Machine-learned estimates follow: all values approximate what the named method would give, and none is a calculation or measurement. Some random noise has been added.

If ML-estimated r2SCAN is used for the interface between Sr(111) and W2B(101) (CuAl2 structure) containing B at 9.0 atoms per nm² (remark: not checked against measurements), the resulting interfacial work of separation (both surfaces relaxed, impurity retained by the one that binds it more strongly) is 2.6 J/m2.
For an overlayer of Bi(0001) on YB6(111) (calcium hexaboride structure) with S impurities at 2.6e14 cm⁻² at the buried interface (remark: not checked against measurements), ML-estimated r2SCAN gives the relaxed separation energy per unit area as 0.10 J/m2.
For the best-site segregation energy (interface minus semiconductor interior) of one Be atom in place of a host Si atom at the interface between ScZn12 (relaxed from COD 1527690) and Si(111) (remark: an idealized interface), ML-estimated r2SCAN yields -1.57 eV.
Question: For the nearest-neighbour configuration of B at an interstitial site and Ru at a site normally held by Ge in Ge, what is the pair binding energy (energy of the isolated neutral defects minus that of the neutral pair) in ML-estimated HSE06? Answer: about 2.1 eV.
For the NbGe2/Si(001) interface with substitutional Ga on the Si site (remark: an idealized interface), the ML-estimated r2SCAN interfacial dopant segregation energy is about -1.2 eV.
At the ML-estimated r2SCAN level, the film-substrate work of separation (including relaxation, with the impurity remaining on the surface where it is more stable) for olivine-type BeAl2O4(100) coated with Rh(111), with 5.2 Cl atoms per square nanometre at the boundary (remark: not checked against measurements) is 0.6 J/m2.
